Calculated results with some random noise added

Compound, Space group, System, Functional, Binding energy (positive if they attract) (F_O(+1) + Y_Hf(0) → F_O–Y_Hf(+1)) [eV]
HfO2, Pca21, single Y atom replacing Hf in the first coordination shell of F occupying one O site, approximate HSE06, 0.4